Estimates, from a fitted model

# ML-estimated melting temperature T_m [K]; ML-estimated bulk modulus K [GPa]; ML-estimated Debye temperature [K]; ML-estimated formation enthalpy [eV atom⁻¹]
K3LaBr6: 895, 14.3, 146, -2.14
Cr2S7Re2: 1495, 70, 321, -0.70
Pr2Mn17: 1476, 93, 354, -0.05
In3Ba2Se2: 1210, 35.2, 184, -1.19
Sr2Mg7Sb6: 1405, 37.8, 267, -0.73
EuGa2Cl8: 590, 17.1, 173, -1.81
RbFe3I10: 642, 11.7, 108, -0.51
SN2: 283, 8.9, 209, 0.67